Properties predicted by machine learning for materials that may not exist (not first-principles results)

Within ML-r2SCAN, ordered Mg0.75Cd0.25Se (P-43m) is found to have an electronic contribution to the dielectric constant of 4.66.

a-Al0.48Ta0.28Ba0.18Si0.06O1.72 was studied in ML-r2SCAN (remark: a learned potential made the glass), where its estimated electronic gap counting tail states equals 4.07 eV.

HgGa3In5Se2S8 (R-3m) was studied in ML-r2SCAN+rVV10 (remark: without LO-TO splitting), where its maximum zone-center phonon frequency (no LO-TO splitting) equals 352 cm^-1.

a film of CaGe2 on GaSb(100) was studied in ML-r2SCAN, where its interfacial energy γ equals -0.22 J m⁻².

Im-3m Fe(100) on P-4m2 InGaAs2(100) [zincblende (110)] was studied in ML-r2SCAN+rVV10 with HSE06 band edges (remark: this method failed a lab check), where its electron injection barrier equals 0.02 eV.

Y(0001) on ZrC(110) (rock salt structure) was studied in ML-r2SCAN+rVV10 (remark: this method failed a lab check), where its separation work equals 3.99 J m⁻².

Within ML-r2SCAN+rVV10, a-As0.75Sb0.12Te0.13 (remark: a learned potential made the glass) is found to have a density of 5.23 g/cm3.

Within ML-HSE06 with spin–orbit coupling, the GaAsSb (Sb fraction 0.6875)–Al0.625Ga0.375As0.4375Sb0.5625 heterointerface, pseudomorphic on GaAs(001) (remark: this method failed a lab check) is found to have a CBO (Al0.625Ga0.375As0.4375Sb0.5625 relative to GaAs0.3125Sb0.6875) of -0.02 eV.

Within ML-r2SCAN+rVV10, Br3CuIn4Te8 (P-4) is found to have a κL (avg., isotopically pure, 300 K, r2SCAN-BTE) of 0.77 W/m-K.

Mn incorporated on the In sublattice in indium sesquiselenide (In2Se3) (Cc) was studied in ML-HSE06 (remark: further charges may be stable), where its (0/−) acceptor level above the valence band equals 0.24 eV.

a (100)-oriented CrMnSiSO8 surface (P4_2nm) (from the bulk band edges) was studied in ML-r2SCAN+U, where its ionisation energy equals 7.82 eV.

a (10-14)-oriented Co15Mn2La2 surface (R-3m) was studied in ML-r2SCAN, where its surface energy equals 1.83 J m⁻².

SnZn4Sb4Se12 (I4/mmm) was studied in ML-r2SCAN+rVV10, where its heat of formation equals -0.41 eV atom⁻¹.

Within ML-r2SCAN+rVV10, a (221)-oriented CrTa2B2 surface (P4/mbm) is found to have an E_vac − EF of 4.47 eV.

Sn4ZnAs2S (P-6m2) was studied in ML-r2SCAN, where its compression modulus equals 53 GPa.

Ti9TeO20 (I-4) was studied in ML-PBE0, where its heat of formation equals -2.96 eV atom⁻¹.

Within ML-r2SCAN+rVV10 with HSE06 band edges, a NiSb(10-10) contact on Zr3GeO8(001), lattice match 2 (remark: this method failed a lab check) is found to have an electron injection barrier of 1.81 eV.

Within ML-r2SCAN, AuIr2Y4 (R-3m) is found to have an estimated Eg of 0.00 eV.

Within ML-HSE06, C9H3Co2FO6 (C2/c) is found to have an electronic contribution to the dielectric constant of 3.03.

Within ML-r2SCAN+rVV10, KCl(110) on a Ca2Sn(100) substrate (remark: this method failed a lab check) is found to have an ideal work of separation (W_sep) of 0.59 J m⁻².

crystalline Ir3Ta/a-Al2O3 was studied in ML-r2SCAN (remark: a learned potential made the glass), where its work of adhesion Wad for rigid separation equals 2.72 J m⁻².

The (20-1) surface of Sr5Al2Si3O14 (C2/c) (from the bulk band edges) was studied in ML-HSE06, where its ionisation energy equals 6.87 eV.

cobalt triphosphide (CoP3) (R-3m) was studied in ML-r2SCAN, where its heat of formation equals -0.36 eV atom⁻¹.

Mg3Tl2Cl8 (C2/m) was studied in ML-r2SCAN+rVV10, where its hole eff. mass equals 1.48 m_e.